All results below come from a machine-learned surrogate that estimates what the named method would give; none is a calculation or measurement. Some random noise has been added.

For the interstitial trapping energy (energy before capture minus energy after, neutral charge states throughout) of one Au atom in an interstitial position held at the Zn2V complex in diamond cubic Si, estimated hybrid DFT (HSE06) yields 4.6 eV.
We consider Br on Ge's site next to Mg on Ge's site in zinc-blende SiGe (F-43m, an ordered alloy), for which the estimated hybrid DFT (HSE06) binding energy of the complex (positive if bound) for neutral pair from neutral constituents is about 1.81 eV.
Turning to Ni on Ge's site next to Re on Ge's site in diamond-cubic Ge (Fd-3m), the estimated hybrid DFT (HSE06) pair binding energy (neutral pair from neutral constituents, isolated defects minus complex) amounts to 0.8 eV.
The estimated hybrid DFT (HSE06) prediction for the E_b for neutral pair from neutral constituents (positive if bound) of substitutional Na neighboring an Al interstitial defect in Si is 4.7 eV.
The estimated hybrid DFT (HSE06) functional places the cluster binding energy (isolated neutral vacancy and dopants minus the neutral cluster) for a cluster of one As and three Sn substituted next to a vacancy in diamond cubic Si (Fd-3m) at about 4.39 eV.
The binding energy (positive if they attract) (between neutral defects) obtained with estimated hybrid DFT (HSE06) for the (Zr(Si)–Sc(Ge)) defect complex in zinc-blende SiGe (an ordered alloy) is 2.4 eV.
For the total binding energy for a complex of one vacancy and one In and three Ga on adjoining lattice sites in Si (remark: all defects neutral), the estimated hybrid DFT (HSE06) value is about 5.4 eV.
For reference, the estimated hybrid DFT (HSE06) E_bind (neutral defects, positive means attraction) for an Au–O defect pair (Au_Si–O_Si) in diamond cubic Si is 1.68 eV.
